AlCa3N3 (No. 176), V_N defect / ML-DD-RSH-CAM (remark: further charges may be stable) / (0/+) defect level above the top of the valence band: 2.28 eV
MgS0.4375Te0.5625/Zn0.1875Cd0.8125S0.9375Se0.0625 on Zn0.375Cd0.625Se(001) / ML-HSE06 with spin–orbit coupling (remark: this method failed a lab check) / CBO (Zn0.1875Cd0.8125S0.9375Se0.0625 relative to MgS0.4375Te0.5625): -1.33 eV
Si4Ag3Sn6Pd3Ru2 (No. 156) / ML-r2SCAN meta-GGA / bulk elastic modulus: 108 GPa
cubic gold(110) on a cubic Ca3SnO(100) substrate / ML-r2SCAN+rVV10 (remark: this method failed a lab check) / W_sep: 2.12 J m-2